Machine-learning estimates, not calculations

estimated HSE06 gives the N-Sn pair (Nᵢ–Sn_Hf) in monoclinic hafnium oxide an association energy (neutral defects, energy cost of separating the pair) of 0.17 eV.
estimated HSE06 predicts that the O-Zn pair (Oᵢ–Zn_Ge) in zinc-blende Si₀.₅Ge₀.₅ (an ordered alloy) has an association energy (neutral defects, energy cost of separating the pair) of 0.26 eV.
ML-estimated HSE06 predicts that the Sn-Br pair (SnAl–BrO) in alpha-alumina (R3̄c, #167) has an association energy (Fermi energy at the conduction band edge, energy cost of separating the pair) of 0.89 eV.
ML-predicted HSE06 predicts that the La-In pair (LaZr–InZr) in monoclinic zirconia has an association energy ((In_Zr–La_Zr) (q = -2) formed from In_Zr (q = -1) + La_Zr (q = -1), energy cost of separating the pair) of -0.03 eV.
estimated HSE06 predicts that the Co-P pair (Coᵢ–P_Ga) in hexagonal gallium nitride has an association energy ((P_Ga–Coᵢ) (q = +3) formed from P_Ga (q = +2) + Coᵢ (q = +1), energy cost of separating the pair) of -0.92 eV.
surrogate HSE06 gives the Fe-Ti pair (Feᵢ–Ti_Si) in 4H-silicon carbide an association energy ((Ti_Si–Feᵢ) (q = 0) formed from Ti_Si (q = 0) + Feᵢ (q = 0), energy cost of separating the pair) of 0.69 eV.
ML-estimated HSE06 gives the Ga-C pair (GaO–CSi) in quartz (silica) (P3₂21, #154) an association energy ((C_Si–Ga_O) (q = +2) formed from C_Si (q = 0) + Ga_O (q = +2), energy cost of separating the pair) of 3.36 eV.
ML-HSE06 gives the Co-S pair (Coᵢ–S_C) in diamond (carbon) an association energy ((S_C–Coᵢ) (q = +3) formed from S_C (q = +2) + Coᵢ (q = +1), energy cost of separating the pair) of -2.7 eV.
ML-estimated HSE06 predicts that As on N's site next to K on B's site in h-BN (P63/mmc) has an association energy (Fermi energy at mid-gap, energy cost of separating the pair) of 2.61 eV.
ML-estimated HSE06 gives the Li-S pair (Liᵢ–S_N) in wurtzite aluminum nitride (P6₃mc, #186) an association energy ((S_N–Liᵢ) (q = +2) formed from S_N (q = +1) + Liᵢ (q = +1), energy cost of separating the pair) of -0.5 eV.
ML-HSE06 predicts that the Sc-Sb pair (ScSi–SbSi) in diamond cubic silicon has an association energy (neutral defects, energy cost of separating the pair) of 1.61 eV.
ML-predicted HSE06 gives the Mg-B pair (MgIn–BIn) in bixbyite indium oxide (Ia3̄, #206) an association energy ((B_In–Mg_In) (q = +2) formed from B_In (q = +1) + Mg_In (q = +1), energy cost of separating the pair) of 0.52 eV.
ML-HSE06 gives Nb on Ga's site next to interstitial Fe in InGaZnO4 (P2/m) (an ordered alloy) an association energy ((Nb_Ga–Feᵢ) (q = +4) formed from Nb_Ga (q = +2) + Feᵢ (q = +2), energy cost of separating the pair) of -1.13 eV.
surrogate HSE06 gives the Co-Lu pair (Coᵢ–Lu_In) in CuAu-I ordered In₀.₅Ga₀.₅As (P4̄m2, #115) (an ordered alloy) an association energy ((Lu_In–Coᵢ) (q = +1) formed from Lu_In (q = 0) + Coᵢ (q = +1), energy cost of separating the pair) of 0.13 eV.
estimated HSE06 predicts that Mo on Ga's site next to Si on Ga's site in β-Ga2O3 (C2/m) has an association energy (neutral defects, energy cost of separating the pair) of 0 eV.
ML-HSE06 predicts that the Cu-Cl pair (Cuᵢ–Cl_O) in anatase (titanium dioxide) has an association energy (neutral defects, energy cost of separating the pair) of 0.05 eV.
ML-predicted HSE06 gives As on In's site next to a vacancy of P in zinc-blende InP (F-43m) an association energy ((As_In–V_P) (q = +2) formed from As_In (q = +1) + V_P (q = +1), energy cost of separating the pair) of 0.69 eV.
ML-HSE06 gives the O-S pair (Oᵢ–S_Ge) in germanium-I an association energy (neutral defects, energy cost of separating the pair) of 0.62 eV.
ML-HSE06 predicts that Si on Sn's site next to Si on Sn's site in rutile SnO2 (P42/mnm) has an association energy ((Si_Sn–Si_Sn) (q = +1) formed from Si_Sn (q = 0) + Si_Sn (q = +1), energy cost of separating the pair) of 0.7 eV.
ML-estimated HSE06 predicts that the H-Be pair (Hᵢ–Be_Mg) in MgO (magnesium oxide) (Fm3̄m, #225) has an association energy (Fermi energy at mid-gap, energy cost of separating the pair) of 1.17 eV.
estimated HSE06 gives C on O's site next to Zn on Hf's site in HfZrO4 (Pc) (an ordered alloy) an association energy (Fermi energy at the conduction band edge, energy cost of separating the pair) of -0.56 eV.
ML-HSE06 predicts that the Si-C pair (SiO–CO) in cubic yttrium oxide (Ia3̄, #206) has an association energy ((C_O–Si_O) (q = -4) formed from C_O (q = -2) + Si_O (q = -2), energy cost of separating the pair) of -0.78 eV.
ML-HSE06 gives the O-Li pair (OF–LiCa) in CaF₂ (calcium fluoride) (Fm3̄m, #225) an association energy ((Li_Ca–O_F) (q = -2) formed from Li_Ca (q = -1) + O_F (q = -1), energy cost of separating the pair) of -0.33 eV.
ML-HSE06 predicts that the K-C pair (Kᵢ–C_O) in hexagonal lanthanum oxide has an association energy ((C_O–Kᵢ) (q = 0) formed from C_O (q = -1) + Kᵢ (q = +1), energy cost of separating the pair) of 0.35 eV.